Machine-learning estimates, not calculations

compound & theory & remark & work of separation [J/m²] \\
\hline
P6_3/mmc Tl(0001)/P6_3/mmc BaAgSb(0001) & ML-r²SCAN+rVV10 & this method failed a lab check: work of separation & 0.89 \\
P-4m2 Si3Ge(112) [diamond structure (110)] on P-4m2 InGaP2(100) [zincblende (110)] & ML-r²SCAN+rVV10 & - & 2.47 \\
P6/mmm LaZn5(10-10)/P6/mmm NbAu2(11-20) & ML-r²SCAN+rVV10 & - & 3.06 \\
Pm-3m HfRu(110)/Pnma LaCrO3(100) & ML-r²SCAN+rVV10 & this method failed a lab check: work of separation & 3.1 \\
Fddd SrN6(011)/P-3m1 La2O2Se(01-11) & ML-r²SCAN+rVV10 & - & 0.42 \\
Fm-3m NbN(100)/P-4m2 CdZnTe2(112) [zincblende (110)] & ML-r²SCAN+rVV10 & this method failed a lab check: work of separation & 0.79 \\
P6/mmm TiB2(0001)/P-3m1 CaZn2As2(10-11) & ML-r²SCAN+rVV10 & this method failed a lab check: work of separation & 2.45 \\
P63/mmc NiSb(10-11) on Pm-3m KMgF3(100) & ML-r²SCAN+rVV10 & this method failed a lab check: work of separation & 0.67 \\
Ti(0001) on V-ended V3Si(001) (A15 structure) & ML-r²SCAN+rVV10 & this method has passed no lab check, and failed one on pairs that react & 4.44 \\
Be(0001) bonded to Mn5Si3-structured Ti5Si3(10−10) & ML-r²SCAN+rVV10 & this method has passed no lab check, and failed one on pairs that react & 3.15 \\
Fm-3m NbN(100)/P2_13 OsSi(100) & ML-r²SCAN+rVV10 & this method failed a lab check: work of separation & 3.48 \\
Fm-3m Ir(100)/P4_2/mnm MgH2(110) & ML-r²SCAN+rVV10 & this method failed a lab check: work of separation & 3.08 \\